Estimated by a model fitted to DFT

diamond cubic Si (#227), vanadium in an interstitial position next to a substitutional nitrogen dopant by ML-HSE -> complex binding energy (energy released on pairing) for neutral defects 2.32 eV
alpha-Al2O3 (R-3c), Li on Al's site next to P on O's site by ML-HSE -> complex binding energy (energy released on pairing) for neutral defects 4.67 eV
ferroelectric orthorhombic HfO₂, Zr_Hf-Cu_Hf pair by ML-HSE -> complex binding energy (energy released on pairing) for neutral defects 0.12 eV
4H-SiC, Cuᵢ-Lu_C pair by ML-estimated HSE -> complex binding energy (energy released on pairing) for Lu_C (q = -1) + Cuᵢ (q = -1) -> (Lu_C–Cuᵢ) (q = -2) 0.34 eV